Task: estimate the ML-r2SCAN+U result for SrCo(SO₄)₂ (P-1) (remark: without LO-TO splitting).
Answer: maximum zone-center phonon frequency (no LO-TO splitting) 1223 1/cm

Task: estimate the ML-DFT-HSE06 result for Sr₃ZnSe₄ (I4₁/amd).
Answer: electronic part of the relative permittivity (ε_el) 5.08

Q: What does ML-r2SCAN+rVV10 give for tetragonal Ta₅Si₃(101) on top of tetragonal Ga₂AsP(112) [zincblende (110)] (remark: this method failed a lab check)?
A: The work of separation (WoS) is 2.53 J/m2.

Q: What does ML-DFT-r2SCAN give for amorphous Hf₀.₄₂Si₀.₂₅Ti₀.₂₄La₀.₀₉O₁.₉₅₅ (remark: a learned potential made the glass)?
A: The static dielectric constant ε_0 is 15.7.